# Surrogate-model predictions for possibly hypothetical materials

[ML-r²SCAN] Y3RuZn2 in Cmmm, no. 65: lowest plasma frequency = 3.21 eV
[ML-r²SCAN] Y8ZnSiAg4Au2 in R-3m, no. 166: lowest plasma frequency = 3.07 eV
[ML-r²SCAN] NiCu2Sn in P63/mmc, no. 194: lowest plasma frequency = 5.85 eV
[ML-r²SCAN] Sr3Mg2Sn3 in Cmcm: lowest plasma frequency = 0.60 eV
[ML-r²SCAN] HfTa3Ga2 in P-6m2, no. 187: lowest plasma frequency = 2.51 eV
[ML-r²SCAN+rVV10] LaMn4Se8 in R-3m: lowest plasma frequency = 1.51 eV
[ML-r²SCAN] PrRu5Sn in P63/mmc: lowest plasma frequency = 3.14 eV
[ML-r²SCAN] YZnIn2 in P4/mmm: lowest plasma frequency = 5.42 eV
[ML-r²SCAN] PdIn8Al2 in C2/m, no. 12: lowest plasma frequency = 5.68 eV
[ML-r²SCAN+rVV10] ordered RuBr0.5Cl2.5 in Pmmn, no. 59: lowest plasma frequency = 0.47 eV
[ML-r²SCAN] MgSrIn2 in Cmcm, no. 63: lowest plasma frequency = 3.27 eV
[ML-r²SCAN+U] LaNi3Ir2S2O8 in R3m, no. 160: lowest plasma frequency = 0.40 eV